| Crystal | Symmetry | Theory | Remark | Result |
|---|---|---|---|---|
| amorphous silicon boron phosphorus aluminum oxynitride (Si₀.₄₆B₀.₂₂P₀.₁₉Al₀.₁₃O₁.₆₄₆N₀.₁₈₃) | - | ML-r²SCAN+rVV10 | a learned potential made the glass | formation energy -2.58 eV per atom |
| Hg3SiO4F2 | Pnma | ML-r²SCAN+U and HSE06 | - | ε_∞ 3.58 |
| Cu2Ge | Pnma | ML-DFT-r2SCAN | without LO-TO splitting | ω_max(Γ) 238 1/cm |
| Fm-3m ErSb(100) on F-43m InAs(110) | - | ML-r²SCAN+rVV10 with HSE06 band edges | this method failed a lab check; 4f levels left out | electron barrier height -0.34 eV |